These calculated values have been blurred a little, so none is exact

1. monoclinic HfO2 [P21/c], Ba on Hf's site next to Nb on Hf's site: approximate HSE (remark: the host may rearrange around Ba_Hf–Nb_Hf(+1)) transition level above valence band (+1/-1) 1.42 eV